formula  symmetry  method  low-frequency dielectric constant
PbTiO4  I41/a  ML-PBE0  37.4
Cd1 N1 P1 Sn1  I-42m  ML-r2SCAN and r2SCAN+rVV10  14.8